Q: What does ML-r2SCAN with HSE06 band edges give for the TiIr/Si(001) interface, with In segregation (remark: this method failed a lab check)?
A: The n-SBH is 0.44 eV.

Q: What does ML-r2SCAN with HSE06 band edges give for V3B2 on β-Ga2O3(-201) (remark: this method failed a lab check)?
A: The n-SBH is -0.18 eV.

Task: estimate the ML-r2SCAN with HSE06 band edges result for the HfZn2/4H-SiC(0001) interface (remark: this method failed a lab check).
Answer: n-SBH 0.99 eV

Task: estimate the ML-r2SCAN with HSE06 band edges result for the ScPt/ZnO(10-10) interface (remark: this method failed a lab check).
Answer: n-SBH -0.26 eV

Task: estimate the ML-r2SCAN with HSE06 band edges result for the ZrRu2/Ga2AsP(001) interface (remark: this method failed a lab check).
Answer: n-SBH 0.88 eV

Q: What does ML-r2SCAN with HSE06 band edges give for Nb6C5 on c-BN(001) (remark: this method failed a lab check)?
A: The n-SBH is 3.01 eV.

Task: estimate the ML-r2SCAN with HSE06 band edges result for the ScGa2/AlN(10-10) interface (remark: this method failed a lab check).
Answer: n-SBH 2.38 eV

Q: What does ML-r2SCAN with HSE06 band edges give for the PtZn/Si(001) interface (remark: this method failed a lab check)?
A: The n-SBH is 0.61 eV.